Estimated by a model fitted to DFT

Mg (0001) (P63/mmc) grown on PtO2 (110) (Pnnm)
functional: surrogate r2SCAN+rVV10
remark: this method failed a lab check: work of separation
work of separation W_sep: 4.7 J/m²

Al(001) on Y2Si2O7(110) (thortveitite structure)
functional: surrogate r2SCAN+rVV10
remark: this method failed a lab check: a work of adhesion's change between two substrates
work of separation W_sep: 0.92 J/m²

Ta (110)/X1 oxyorthosilicate-type La2SiO5 (100)
functional: surrogate r2SCAN+rVV10
remark: this method failed a lab check: a work of adhesion's change between two substrates
work of separation W_sep: 1.53 J/m²

YRh2 (100) (Fd-3m) grown on Sb2Te (0001) (P-3m1)
functional: surrogate r2SCAN+rVV10
work of separation W_sep: 2.52 J/m²